Surrogate-model predictions

surrogate HSE06 predicts that a nearest-neighbor pair of a Sn_Al substitution and B substituting for Al in wurtzite AlN (P63mc) has a binding energy (positive if they attract) (B_Al(0) + Sn_Al(-1) → B_Al–Sn_Al(-1)) of 0.72 eV.